| crystal | symmetry | case | functional | remark | result |
|---|---|---|---|---|---|
| Sn<sub>2</sub>Pd<sub>6</sub>InB | R-3m | - | ML-r²SCAN | - | states at Fermi level 0.337 per eV per atom |
| BaTi<sub>3</sub>Pb<sub>9</sub>O<sub>16</sub> | P2<sub>1</sub> | Cl<sub>O</sub> center | ML-DD-RSH-CAM | further charges may be stable | transition level below conduction band (+1/0) 0.71 eV |